Machine-learning estimates, not calculations

surrogate r2SCAN+rVV10 run on rutile IrO2(100) on top of hexagonal Nb3Te4(10-10) finished: work of separation (WoS) = 2.25 J m⁻²
surrogate r2SCAN+rVV10 run on trigonal TiSe2(0001) on top of MAX-phase Ti2GaN(10-10) finished: work of separation (WoS) = 0.98 J m⁻²
surrogate r2SCAN+rVV10 run on WC-type MoP(0001) on top of tetragonal Zr2Si(211) finished: work of separation (WoS) = 4.42 J m⁻²
surrogate r2SCAN+rVV10 run on hexagonal Hf5Si3(0001) on top of rhombohedral Bi(0001) finished: work of separation (WoS) = 2.04 J m⁻²
surrogate r2SCAN+rVV10 run on Fd-3m MgCu2(110) on Pn-3m SiC2N4(100) (remark: this method failed a lab check: work of separation) finished: work of separation (WoS) = 0.97 J m⁻²
surrogate r2SCAN+rVV10 run on cubic AuZn(100) on top of tetragonal CuInS2(110) (remark: this method failed a lab check: work of separation) finished: work of separation (WoS) = 1.32 J m⁻²
surrogate r2SCAN+rVV10 run on cubic Co2MnSi(110) on top of orthorhombic Ca3SiO(100) (remark: this method failed a lab check: work of separation) finished: work of separation (WoS) = 1.64 J m⁻²
surrogate r2SCAN+rVV10 run on Pnnm CaBr2(100) on Fm-3m SrO(100) finished: work of separation (WoS) = 0.23 J m⁻²
surrogate r2SCAN+rVV10 run on CoAl(110) in contact with YPO4(100) (remark: this method failed a lab check: a work of adhesion's change between two substrates) finished: interfacial cleavage energy = 0.77 J m⁻²
surrogate r2SCAN+rVV10 run on tetragonal Ba3SiO5(001) on top of cubic MgTe2(100) finished: work of separation (WoS) = 0.97 J m⁻²
surrogate r2SCAN+rVV10 run on orthorhombic NiSi(111) on top of monoclinic AlNbO4(110) (remark: this method failed a lab check: work of separation) finished: work of separation (WoS) = 1.71 J m⁻²
surrogate r2SCAN+rVV10 run on tetragonal BiOF(001) on top of orthorhombic Rh2O3(100) finished: work of separation (WoS) = 1.57 J m⁻²
surrogate r2SCAN+rVV10 run on P-6m2 MoP(0001) on I4/mcm Ta2Si(211) finished: work of separation (WoS) = 5.01 J m⁻²
surrogate r2SCAN+rVV10 run on cubic LaPb3(100) on top of cubic LaSn3(100) finished: work of separation (WoS) = 1.77 J m⁻²
surrogate r2SCAN+rVV10 run on bcc K(111) on top of orthorhombic Al2TiO5(011) (remark: this method failed a lab check: work of separation) finished: work of separation (WoS) = 0.83 J m⁻²
surrogate r2SCAN+rVV10 run on Sb(0001) in contact with NaF(001) (remark: this method failed a lab check: a work of adhesion's change between two substrates) finished: interfacial cleavage energy = 0.19 J m⁻²
surrogate r2SCAN+rVV10 run on rhombohedral LaCuO3(11-20) on top of MAX-phase Ti2GaN(0001) finished: work of separation (WoS) = 7.46 J m⁻²
surrogate r2SCAN+rVV10 run on MAX-phase Ti2AlN(0001) on top of α-W(110) finished: work of separation (WoS) = 6.04 J m⁻²
surrogate r2SCAN+rVV10 run on tetragonal NbAs(001) on top of monoclinic Pt6Si5(001) finished: work of separation (WoS) = 4.13 J m⁻²
surrogate r2SCAN+rVV10 run on cubic LaMg(110) on top of cubic BaSe(100) (remark: this method failed a lab check: work of separation) finished: work of separation (WoS) = 0.63 J m⁻²
surrogate r2SCAN+rVV10 run on trigonal Ni2In3(10-10) on top of cubic AlSb(111)B (remark: this method failed a lab check: work of separation) finished: work of separation (WoS) = 1.77 J m⁻²
surrogate r2SCAN+rVV10 run on α-W(100) on top of hexagonal Nb2AlC(0001) finished: work of separation (WoS) = 5.45 J m⁻²
surrogate r2SCAN+rVV10 run on cubic NiAl(110) on top of MAX-phase Zr2InN(0001) finished: work of separation (WoS) = 4.09 J m⁻²
surrogate r2SCAN+rVV10 run on tetragonal PdHg(101) on top of orthorhombic ZrGe2(001) finished: work of separation (WoS) = 2.06 J m⁻²